Estimates, from a fitted model

For each compound: ML-estimated Poisson's ratio; ML-estimated thermal conductivity κ [W/mK]
Ca<sub>3</sub>Sb<sub>2</sub>O<sub>5</sub>Cl<sub>2</sub>, 0.29 1.80
NbCoMo, 0.33 14.4
La<sub>2</sub>AlNi<sub>8.1</sub>Cu<sub>0.9</sub>, 0.31 21.2
ZrZnFe<sub>2</sub>Sb<sub>2</sub>, 0.26 4.35
K<sub>3</sub>Ta<sub>3</sub>Ge<sub>2</sub>O<sub>13</sub>, 0.27 1.85
AuSn3.99Fe0.01, 0.38 20.1
Pt<sub>3</sub>C, 0.38 15.3
Co<sub>5</sub>As, 0.33 12.2
TiZrCY, 0.27 17.0
Mn<sub>3</sub>CoC, 0.24 12.8
Sn0.2492Ge0.7478Se, 0.27 0.84
TlGe<sub>4</sub>, 0.31 13.1
yttrium(III) telluride (space group Ia-3), 0.25 2.09
Fe<sub>0.9</sub>Co<sub>0.1</sub>, 0.30 61
LiSr<sub>2</sub>FeC<sub>2</sub>, 0.27 3.30
Ba<sub>0.4</sub>Ca<sub>2.6</sub>GaN<sub>3</sub>, 0.26 2.35
ErMn<sub>3</sub>Hg<sub>2</sub>, 0.28 10.0
I<sub>2</sub>O<sub>7</sub> (space group C2/c), 0.22 5.6
Cr<sub>1.2</sub>Fe<sub>1.8</sub>C, 0.26 7.0
NbAl2, 0.23 25.7
SiC<sub>1.017</sub>B<sub>0.0142</sub>Au<sub>0.0047</sub>, 0.17 135
CaI3Cl3, 0.31 0.80
Hf<sub>0.12</sub>Zr<sub>0.88</sub>N<sub>0.91</sub>, 0.25 57
Ba<sub>0.92</sub>Ni<sub>4</sub>Sb<sub>4.17</sub>Sn<sub>7.83</sub>, 0.28 18.0
NiSb<sub>3</sub>, 0.29 21.3
Zr<sub>0.92</sub>Ce<sub>0.08</sub>O<sub>2</sub> (space group P4<sub>2</sub>/nmc), 0.32 4.86
NbPr2FeO7, 0.30 2.14
CeHfInN, 0.25 8.3
RuGe<sub>2</sub>O<sub>6</sub>, 0.29 10.9
TiC0.86N0.095O0.005, 0.18 34.0
TiS<sub>1.77</sub>Sn<sub>0.1</sub>, 0.24 1.35
Ba<sub>3</sub>WO<sub>5</sub>Br<sub>2</sub>, 0.30 1.28